Surrogate-model predictions

{"formula": "NdHg(111) (Pm3̄m) covered by V₃Ge(110) (Pm3̄n)", "xc": "ML-predicted r2SCAN+rVV10", "work of separation W_sep [J/m^2]": 3.19}
{"formula": "K₂PdCl₄(001) (P4/mmm) covered by Ru(0001) (P6₃/mmc)", "xc": "ML-predicted r2SCAN+rVV10", "remark": "this method failed a lab check: work of separation", "work of separation W_sep [J/m^2]": 0.32}
{"formula": "Mo₃Ga(111) (Pm3̄n) covered by Co₂Al₉(101) (P2₁/c)", "xc": "ML-predicted r2SCAN+rVV10", "work of separation W_sep [J/m^2]": 4.31}
{"formula": "CaTe(100) (Fm3̄m) covered by ZrB₂(101̄1) (P6/mmm)", "xc": "ML-predicted r2SCAN+rVV10", "remark": "this method failed a lab check: work of separation", "work of separation W_sep [J/m^2]": 1.31}
{"formula": "ZrO₂(111) (Fm3̄m) covered by Ti₂GaC(0001) (P6₃/mmc)", "xc": "ML-predicted r2SCAN+rVV10", "remark": "this method failed a lab check: work of separation", "work of separation W_sep [J/m^2]": 2.51}
{"formula": "Fm-3m Pd(100) on Pm-3m HoHg(100)", "xc": "ML-predicted r2SCAN+rVV10", "work of separation W_sep [J/m^2]": 4.49}
{"formula": "B(101̄1) (R3̄m) covered by TiAl(101) (P4/mmm)", "xc": "ML-predicted r2SCAN+rVV10", "remark": "this method failed a lab check: work of separation", "work of separation W_sep [J/m^2]": 4.05}
{"formula": "Tm₂O₂S(0001) (P3̄m1) covered by Ti₃Se₄(101̄0) (P6₃/m)", "xc": "ML-predicted r2SCAN+rVV10", "remark": "this method failed a lab check: work of separation", "work of separation W_sep [J/m^2]": 1.43}
{"formula": "Pm-3m RuAl(100) on I4/mcm Ta2Si(101)", "xc": "ML-predicted r2SCAN+rVV10", "work of separation W_sep [J/m^2]": 6.2}
{"formula": "CrN(100) (Fm3̄m) covered by Te(101̄0) (P3₁21)", "xc": "ML-predicted r2SCAN+rVV10", "work of separation W_sep [J/m^2]": 0.63}
{"formula": "film of Ce(001) on orthorhombic perovskite-structured YAlO₃(100)", "xc": "ML-predicted r2SCAN+rVV10", "remark": "this method failed a lab check: a work of adhesion's change between two substrates", "work of separation W_sep [J/m^2]": 1.62}
{"formula": "MgAg(110) (Pm3̄m) covered by Zr₅Si₃(101̄0) (P6₃/mcm)", "xc": "ML-predicted r2SCAN+rVV10", "work of separation W_sep [J/m^2]": 2.65}
{"formula": "ZrTe₃(001) (P2₁/m) covered by Er(101̄0) (P6₃/mmc)", "xc": "ML-predicted r2SCAN+rVV10", "work of separation W_sep [J/m^2]": 2.16}
{"formula": "Fm-3m Ir(110) on Im-3m Fe(111)", "xc": "ML-predicted r2SCAN+rVV10", "work of separation W_sep [J/m^2]": 4.93}
{"formula": "Gd₂Sn₂O₇(110) (Fd3̄m) covered by Th(110) (Fm3̄m)", "xc": "ML-predicted r2SCAN+rVV10", "remark": "this method failed a lab check: work of separation", "work of separation W_sep [J/m^2]": 4.01}
{"formula": "Ca₂Sn(100) (Pnma) covered by Fe₂O₃(101̄1) (R3̄c)", "xc": "ML-predicted r2SCAN+rVV10", "work of separation W_sep [J/m^2]": 2.6}
{"formula": "RbF(100) (Fm3̄m) covered by V₂GaC(0001) (P6₃/mmc)", "xc": "ML-predicted r2SCAN+rVV10", "remark": "this method failed a lab check: work of separation", "work of separation W_sep [J/m^2]": 0.4}
{"formula": "Ba₃P₄(010) (Fdd2) covered by Ta₄AlC₃(0001) (P6₃/mmc)", "xc": "ML-predicted r2SCAN+rVV10", "remark": "this method failed a lab check: work of separation", "work of separation W_sep [J/m^2]": 2.13}
{"formula": "MgSe₂(100) (Pa3̄) covered by PbCl₂(100) (Pnma)", "xc": "ML-predicted r2SCAN+rVV10", "work of separation W_sep [J/m^2]": 0.46}
{"formula": "P6322 Ni3N(0001) on Pmmn Cu3Ge(100)", "xc": "ML-predicted r2SCAN+rVV10", "work of separation W_sep [J/m^2]": 4}
{"formula": "Re(0001) (P6₃/mmc) covered by TbAs(100) (Fm3̄m)", "xc": "ML-predicted r2SCAN+rVV10", "work of separation W_sep [J/m^2]": 2.52}
{"formula": "Fm-3m Au(110) on Cmc21 Ge2ON2(110)", "xc": "ML-predicted r2SCAN+rVV10", "remark": "this method failed a lab check: work of separation", "work of separation W_sep [J/m^2]": 1.33}
{"formula": "film of Pb(001) on molybdenum disilicide-structured MoSi₂(110)", "xc": "ML-predicted r2SCAN+rVV10", "remark": "this method has passed no lab check, and failed one on pairs that react", "work of separation W_sep [J/m^2]": 1.4}
{"formula": "HfH₂(101) (I4/mmm) covered by TaO₂(110) (P4₂/mnm)", "xc": "ML-predicted r2SCAN+rVV10", "work of separation W_sep [J/m^2]": 1.9}
{"formula": "YSi₂(001) (I4₁/amd) covered by CuAu(101) (P4/mmm)", "xc": "ML-predicted r2SCAN+rVV10", "work of separation W_sep [J/m^2]": 2.4}
{"formula": "Na₃Sb(101̄0) (P6₃/mmc) covered by Ac(111) (Fm3̄m)", "xc": "ML-predicted r2SCAN+rVV10", "remark": "this method failed a lab check: work of separation", "work of separation W_sep [J/m^2]": 0.64}
{"formula": "film of Ce(111) on FeSi-structured RhSi(110)", "xc": "ML-predicted r2SCAN+rVV10", "remark": "this method has passed no lab check, and failed one on pairs that react", "work of separation W_sep [J/m^2]": 3.15}
{"formula": "Th₃N₄(011̄5) (R3̄m) covered by NbAs(001) (I4₁md)", "xc": "ML-predicted r2SCAN+rVV10", "remark": "this method failed a lab check: work of separation", "work of separation W_sep [J/m^2]": 2.22}
{"formula": "R-3m PdCoO2(01-15) on Ibam Ba2ZnBi2(010)", "xc": "ML-predicted r2SCAN+rVV10", "remark": "this method failed a lab check: work of separation", "work of separation W_sep [J/m^2]": 1.86}
{"formula": "BAs(111)A (F4̄3m) covered by Pt₂Te₃(0001) (R3̄m)", "xc": "ML-predicted r2SCAN+rVV10", "remark": "this method failed a lab check: work of separation", "work of separation W_sep [J/m^2]": 0.4}
{"formula": "Cd(0001) (P6₃/mmc) covered by HfTe₃(001) (P2₁/m)", "xc": "ML-predicted r2SCAN+rVV10", "work of separation W_sep [J/m^2]": 0.63}
{"formula": "Zr₅Ge₃(101̄0) (P6₃/mcm) covered by Ir₂P(110) (Fm3̄m)", "xc": "ML-predicted r2SCAN+rVV10", "work of separation W_sep [J/m^2]": 4.46}